Task: estimate the ML-r2SCAN result for orthorhombic TbCuO3 (space group Pnma).
Answer: vibrational free energy (200 K) 52.7 meV/atom

Task: estimate the ML-r2SCAN result for orthorhombic Rb2Ni3Se2S2 (space group Fmmm).
Answer: vibrational free energy (200 K) 5.6 meV/atom

Task: estimate the ML-r2SCAN result for orthorhombic BaPd (space group Cmcm).
Answer: vibrational free energy (200 K) -35.2 meV/atom

Task: estimate the ML-r2SCAN+rVV10 result for Ba3CaSe4 (space group Cmmm).
Answer: vibrational free energy (200 K) -15.6 meV/atom

Task: estimate the ML-r2SCAN result for tetragonal La5Ag2Sn10Ir3Au5 (space group P-4m2).
Answer: vibrational free energy (200 K) -20.0 meV/atom

Q: What does ML-r2SCAN+rVV10 give for triclinic SiRuSe2S2 (space group P-1)?
A: The vibrational free energy (200 K) is 30.7 meV/atom.

Task: estimate the ML-r2SCAN result for monoclinic BaMgSnTe2O (space group P2_1/c).
Answer: vibrational free energy (200 K) -4.0 meV/atom

Q: What does ML-r2SCAN give for orthorhombic Rb2CuClF3 (space group Aea2)?
A: The vibrational free energy (200 K) is 7.1 meV/atom.